Estimated by a model fitted to DFT

We ran ML-estimated HSE on the vacancy–selenium complex (v_{As}–Se_{As}) in GaAs (remark: shallow levels aren't counted) and found that its transition level above valence band (+2/0) is 0.48 eV.

We ran ML-predicted HSE on interstitial germanium (Ge_{i}) diffusion in β-Si3N4 (q=+1) and found that its migration barrier is 0.13 eV.

When the iron–sulfur complex (Fe_{i}–S_{O}) in theta-Al2O3 (#12) is calculated with estimated HSE, the binding energy (positive if they attract) (S_O(+1) + Fe_i(+2) → S_O–Fe_i(+3)) is -0.02 eV.

When C on O's site next to Lu on Zr's site in monoclinic ZrO2 (P21/c) is calculated with ML-HSE, the binding energy (positive if they attract) (Fermi level at mid-gap) is 1.12 eV.

We ran ML-HSE on the vacancy–lutetium complex (v_{Ti}–Lu_{Ti}) in anatase (TiO2) and found that its binding energy (positive if they attract) (between neutral defects) is 0.67 eV.

We ran ML-HSE on the rhenium–cadmium complex (Re_{Hf}–Cd_{Hf}) in o-HfO2 (#29) and found that its binding energy (positive if they attract) (Cd_Hf(-2) + Re_Hf(+1) → Cd_Hf–Re_Hf(-1)) is 0.5 eV.

When the selenium–antimony complex (Se_{Si}–Sb_{Si}) in Si is calculated with surrogate HSE, the binding energy (positive if they attract) (Sb_Si(+1) + Se_Si(0) → Sb_Si–Se_Si(+1)) is 0.65 eV.

When the sulfur–copper complex (S_{P}–Cu_{In}) in InP is calculated with estimated HSE, the binding energy (positive if they attract) (Fermi level at the conduction band's bottom) is 0.92 eV.